{"compound": "RhInTeO6", "space_group": "P-31c", "system": "neutral oxygen vacancy, O-rich", "method": "ML-r2SCAN meta-GGA", "defect formation energy [eV]": 3.1}
{"compound": "Zn3MgTe4", "space_group": "I-42m", "system": "neutral tellurium vacancy, Te-rich", "method": "ML-r²SCANh", "defect formation energy [eV]": 3.7}